Machine-learning estimates, not calculations

AlInAs₂(100) [zincblende (110)] on an InAs(110) substrate / surrogate r2SCAN+rVV10 / W_sep 1.59 J/m^2
Pm-3m MgPd(110) on P4/mmm FePt(001) / surrogate r2SCAN+rVV10 / W_sep 3.1 J/m^2